Calculated results with some random noise added

crystal & symmetry & system & theory & remark & result \\
\hline
hexagonal GaN & - & boron–nitrogen defect pair (B_Ga–N_i) & approximate HSE06 & - & (0/-) level relative to the valence band maximum 2.83 eV \\
hafnon (HfSiO4) & - & aluminum–nitrogen defect pair (Al_Si–N_O) & approximate HSE06 & - & complex binding energy (Fermi level in the middle of the gap, energy released on pairing) -1.13 eV \\
diamond cubic Si & - & gold–fluorine defect pair (Au_Si–F_i) & approximate HSE06 & - & complex binding energy (neutral pair from neutral constituents, energy released on pairing) 0.9 eV \\
alpha-Al2O3 & - & carbon–magnesium defect pair (C_Al–Mg_Al) & approximate HSE06 & - & (+/0) level relative to the valence band maximum 1.1 eV \\
2H-MoS2 & P63/mmc & F on S's site next to a vacancy of S & approximate HSE06 & - & complex binding energy ((F_S-Va_S)^{-} formed from F_S^{0} + Va_S^{-}, energy released on pairing) 0.48 eV \\
ZnTe & F-43m, cubic & interstitial nickel diffusion, zinc-blende, charge state +1, unpaired electrons: 1 & approximate r²SCAN & By the program's test, r2SCAN's top is a crossing of two electronic states, and not a smooth saddle & energy barrier for three-dimensional migration 0.26 eV \\
4H-SiC & - & phosphorus–fluorine defect pair (P_Si–F_i) & approximate HSE06 & - & complex binding energy ((P_Si-F_i)^{2+} formed from P_Si^{+} + F_i^{+}, energy released on pairing) -0.62 eV \\
HfZrO4 & Pc & Y on Hf's site next to a vacancy of O, an ordered alloy & approximate HSE06 & - & (+/0) level relative to the valence band maximum 4.32 eV \\
HfO2 & Pca21, orthorhombic & nitrogen–vacancy pair moving on the oxygen sublattice, polar orthorhombic, charge state +1 & approximate r²SCAN & - & migration barrier height along [0 0 1] 0.93 eV \\
SnO2 & P42/mnm & Ru migration by the interstitial mechanism, rutile, charge +2 & approximate r²SCAN & At the highest saddle the closed shell isn't the lowest electronic state; If the spin changes on the way, to 2 unpaired electrons, the barrier in r2SCAN could be as low as 1.88 eV & energy barrier for three-dimensional migration 2.63 eV \\
InGaZnO4 & P2/m, monoclinic & silicon–hydrogen defect pair (Si_Ga–H_i), ordered alloy structure & approximate HSE06 & - & complex binding energy ((Si_Ga-H_i)^{2+} formed from Si_Ga^{+} + H_i^{+}, energy released on pairing) -0.2 eV \\
zinc-blende GaAs & - & selenium–zinc defect pair (Se_As–Zn_Ga) & approximate HSE06 & - & complex binding energy (Fermi level at the valence band maximum, energy released on pairing) 0.61 eV \\
zinc-blende SiGe & F-43m & B on Ge's site next to a vacancy of Si, an ordered alloy & approximate HSE06 & - & complex binding energy ((B_Ge-Va_Si)^{0} formed from B_Ge^{-} + Va_Si^{+}, energy released on pairing) 0.16 eV \\
C & Fd-3m, cubic & germanium–nitrogen defect pair (Ge_C–N_C) & approximate HSE06 & - & complex binding energy ((Ge_C-N_C)^{-} formed from Ge_C^{0} + N_C^{-}, energy released on pairing) 1.04 eV \\
tungstenite (WS2) & P63/mmc, hexagonal & rhenium–vacancy defect pair (Re_W–Va_W) & approximate HSE06 & the donor level of Re_W is probably too deep & complex binding energy ((Re_W-Va_W)^{-} formed from Re_W^{+} + Va_W^{2-}, energy released on pairing) 0.9 eV \\
β-Ga2O3 & C2/m, monoclinic & sulfur–hydrogen defect pair (S_O–H_i) & approximate HSE06 & - & (3+/+) level relative to the valence band maximum 1.48 eV \\
YF3 & Pnma, orthorhombic & interstitial iron diffusion, orthorhombic, charge state 0, unpaired electrons: 2 & approximate r²SCAN & The lowest form's or the saddle's largest moves, in the smaller cell and then in HSE06, add up to over 0.8 Å, so HSE06's value is less sure & migration barrier height along [0 1 0] 0.46 eV \\
α-Ge & - & gallium–sulfur defect pair (Ga_Ge–S_Ge) & approximate HSE06 & - & (0/-) level relative to the valence band maximum 0.99 eV \\
GaSb & F-43m & In migration by the interstitial mechanism, zinc-blende, charge +1 & approximate r²SCAN & - & energy barrier for three-dimensional migration 0.99 eV \\
cubic Y2O3 & Ia-3 & Al on Y's site next to Si on Y's site & approximate HSE06 & some electrons of Al_Y–Si_Y(-2) may be the host's own & (-/2-) level relative to the valence band maximum 5.52 eV \\
α-quartz SiO2 & P3221, trigonal & sulfur–hydrogen defect pair (S_O–H_i) & approximate HSE06 & the host may rearrange around S_O–H_i(+2) & complex binding energy ((S_O-H_i)^{2+} formed from S_O^{+} + H_i^{+}, energy released on pairing) -1.46 eV \\
TiO2 & I41/amd & La migration by the vacancy mechanism, anatase, on Ti's site, paired with a vacancy of Ti, charge -5 & approximate r²SCAN & - & migration barrier height along [1 0 0] 1.89 eV \\
zinc-blende AlAs & F-43m & Te on As's site next to a vacancy of Al & approximate HSE06 & - & (-/2-) level relative to the valence band maximum 0.87 eV \\
baddeleyite (ZrO2) & - & scandium–tantalum defect pair (Sc_Zr–Ta_Zr) & approximate HSE06 & - & (0/-) level relative to the valence band maximum 4.78 eV \\
cubic CaF2 & - & lanthanum–vacancy defect pair (La_Ca–Va_Ca) & approximate HSE06 & at or just beyond a band edge in HSE06 & (-/2-) level relative to the valence band maximum 8.82 eV \\
ZnO & P63mc, hexagonal & interstitial ruthenium diffusion, wurtzite, charge state +2 & approximate r²SCAN & At the highest saddle the closed shell isn't the lowest electronic state; If the spin changes on the way, to 4 unpaired electrons, the barrier in r2SCAN in the smaller cell could be as low as 1.13 eV; If the spin changes on the way, to 2 unpaired electrons, the barrier in r2SCAN could be as low as 1.01 eV; If the spin changes on the way, to 2 unpaired electrons, the barrier in HSE06 could be as low as 1.35 eV & E_mig within the (0 0 1) plane 2.09 eV \\
A-type La2O3 & - & silicon–vacancy defect pair (Si_La–Va_O) & approximate HSE06 & - & (2+/+) level relative to the valence band maximum 3.76 eV \\
β-Si3N4 & P63/m & Mg on Si's site next to a vacancy of N & approximate HSE06 & - & (2-/3-) level relative to the valence band maximum 5.16 eV \\